Rough figures, taken from calculations and perturbed at random

{"formula": "m-HfO2", "case": "vacancy–W complex (V_O–W_Hf)", "xc": "approximate HSE06", "acceptor ionization energy (−1/0) [eV]": 4.98}
{"formula": "4H-SiC", "sg": "P63mc, No. 186", "case": "S–As complex (S_C–As_Si)", "xc": "approximate HSE06", "(+1/+2) level relative to the valence band maximum [eV]": 1.33}
{"formula": "cubic Y2O3", "sg": "Ia-3", "case": "Ca on Y's site next to interstitial H", "xc": "approximate HSE06", "(−2/0) level relative to the valence band maximum [eV]": 3.87}
{"formula": "GaN", "case": "Mg–Fe complex (Mg_Ga–Fe_Ga)", "xc": "approximate HSE06", "acceptor ionization energy (−1/0) [eV]": 0.71}
{"formula": "hexagonal La2O3", "sg": "P-3m1", "case": "N on O's site next to Y on La's site", "xc": "approximate HSE06", "remark": "the host may rearrange around N_O–Y_La(+5); N_O–Y_La(+5) may not be converged; the host may rearrange around N_O–Y_La(+4)", "(+4/+5) level relative to the valence band maximum [eV]": 1.67}
{"formula": "alpha-quartz SiO2", "sg": "P3221", "case": "N on O's site next to Sn on Si's site", "xc": "approximate HSE06", "(0/+1) level relative to the valence band maximum [eV]": 0.96}
{"formula": "β-Ga2O3", "sg": "C2/m, No. 12", "case": "Fe–F complex (Fe_Ga–F_O)", "xc": "approximate HSE06", "(+1/+2) level relative to the valence band maximum [eV]": 0.43}
{"formula": "AlN", "case": "S–S complex (S_N–S_N)", "xc": "approximate HSE06", "acceptor ionization energy (−1/0) [eV]": 6.05}